Within ML-r²SCAN+rVV10, Pb3Ho2Sn3S12 (#26) is found to have a mean lattice thermal conductivity with one isotope of each element at 300 K by the Boltzmann equation in r2SCAN of 0.81 W/(m K).